crystal  space group  method  Δn(589 nm)
Np3Na2Rb4Se9  I41/amd  ML-r²SCAN+rVV10 shifted to the HSE06 gap  0.41
Cu2SrSe2  I4/mmm  ML-r²SCAN shifted to the HSE06 gap  0.203